Estimated by a model fitted to DFT

compound & theory & remark & work of separation W_sep [J/m²] \\
\hline
Fm-3m LaTe (100) on a P213 PtAl (100) substrate & estimated r2SCAN+rVV10 & - & 1.75 \\
Pm-3n Mo3Ge (100) on a R3m InSe (0001) substrate & estimated r2SCAN+rVV10 & this method failed a lab check: work of separation & 1.74 \\
Fm-3m Cu(100) on P4/mmm FeNi(001) & estimated r2SCAN+rVV10 & - & 4 \\
Fm-3m InTe(111) on Cmcm ZrSi2(001) & estimated r2SCAN+rVV10 & - & 1.13 \\
Au (111)/TiAl-terminated antiperovskite-structured Ti3AlC (001) interface & estimated r2SCAN+rVV10 & this method has passed no lab check, and failed one on pairs that react & 3.02 \\
Pm-3m PdCu3 (100) on a P-4m2 AlInP2 (001) [zincblende (100)] substrate & estimated r2SCAN+rVV10 & this method failed a lab check: work of separation & 2.01 \\
I41/amd BaCu2O2(112) on Fm-3m CsF(100) & estimated r2SCAN+rVV10 & - & 0.46 \\
P42/mnm RuO2 (100) on a Pnnm RuSb2 (110) substrate & estimated r2SCAN+rVV10 & this method failed a lab check: work of separation & 1.9 \\
P63/mmc Ru(10-10) on Pm-3m CsCl(100) & estimated r2SCAN+rVV10 & this method failed a lab check: work of separation & 0.86 \\
Ag (001)/lithium niobate-structured LiNbO3 (11−20) interface & estimated r2SCAN+rVV10 & this method failed a lab check: a work of adhesion's change between two substrates & 0.7 \\
Aem2 Ta3S2(010) on Pm-3m VRh3(100) & estimated r2SCAN+rVV10 & - & 2.02 \\
P42/mnm TaO2 (100) on a Fm-3m SnTe (100) substrate & estimated r2SCAN+rVV10 & this method failed a lab check: work of separation & 0.41 \\
Pm-3n Nb3Ge(111) on Fd-3m LaMg2(111) & estimated r2SCAN+rVV10 & - & 2.45 \\
P63/mmc Er (10-10) on an Ibam Ba2ZnBi2 (010) substrate & estimated r2SCAN+rVV10 & this method failed a lab check: work of separation & 1.19 \\
Pnma Co2Si (101) on a Pm-3m TiRe (111) substrate & estimated r2SCAN+rVV10 & - & 5.23 \\
P6/mmm BaAg5 (10-10) on a P42/mnm Ti2N (110) substrate & estimated r2SCAN+rVV10 & - & 2.73 \\
Fm-3m Ni (111) on an I4/mmm TiGa3 (112) substrate & estimated r2SCAN+rVV10 & - & 3.84 \\
Pm-3m VIr3(100) on P6/mmm HfB2(0001) & estimated r2SCAN+rVV10 & - & 6.93 \\
Fm-3m Pt (100) on an I4/mmm Mn2Au (001) substrate & estimated r2SCAN+rVV10 & - & 4.84 \\
Hf (0001)/Al-terminated 211 MAX-structured Ta2AlC (0001) interface & estimated r2SCAN+rVV10 & this method has passed no lab check, and failed one on pairs that react & 3.78 \\
Pm-3m YbHg (110) on a P-3m1 ZrTe2 (0001) substrate & estimated r2SCAN+rVV10 & - & 1.21 \\
P213 RhSi(111) on Fm-3m CeO2(111) & estimated r2SCAN+rVV10 & this method failed a lab check: work of separation & 1.9 \\
R-3m RbDyO2 (0001) on a Fm-3m Li2Te (111) substrate & estimated r2SCAN+rVV10 & - & 0.27 \\
P63/mmc Be (10-10) on a R-3m CdCN2 (01-12) substrate & estimated r2SCAN+rVV10 & this method failed a lab check: work of separation & 1.27 \\